Q: What does ML-r²SCAN give for YNi2AsP [P4/nmm]?
A: The ratio of absorption cross-section to particle volume for a small sphere suspended in water at wavelengths of 700 to 1350 nm is 7.0 μm²/μm³.

Task: estimate the ML-r²SCAN result for PtRh₂La₃ [C2/c, No. 15].
Answer: ratio of absorption cross-section to particle volume for a small sphere suspended in water at wavelengths of 700 to 1350 nm 5.2 μm²/μm³

Task: estimate the ML-r²SCAN result for SrIrMn6 [P4/mmm].
Answer: ratio of absorption cross-section to particle volume for a small sphere suspended in water at wavelengths of 700 to 1350 nm 5.4 μm²/μm³

Q: What does ML-r²SCAN give for AlHf3N4 [Pm-3m]?
A: The ratio of absorption cross-section to particle volume for a small sphere suspended in water at wavelengths of 700 to 1350 nm is 1.7 μm²/μm³.

Q: What does ML-r²SCAN give for Ga₂Pt₅Ti [I4/mmm, No. 139]?
A: The ratio of absorption cross-section to particle volume for a small sphere suspended in water at wavelengths of 700 to 1350 nm is 3.2 μm²/μm³.

Q: What does ML-r²SCAN+rVV10 give for NbCe₇Ra₃SbS₉ [I4/mmm, No. 139]?
A: The ratio of absorption cross-section to particle volume for a small sphere suspended in water at wavelengths of 700 to 1350 nm is 12 μm²/μm³.

Task: estimate the ML-r²SCAN+rVV10 result for BiSc₄Te₂ [I4₁/amd, No. 141].
Answer: ratio of absorption cross-section to particle volume for a small sphere suspended in water at wavelengths of 700 to 1350 nm 10 μm²/μm³

Task: estimate the ML-r²SCAN result for V₄Sc₂La [Immm, No. 71].
Answer: ratio of absorption cross-section to particle volume for a small sphere suspended in water at wavelengths of 700 to 1350 nm 4.4 μm²/μm³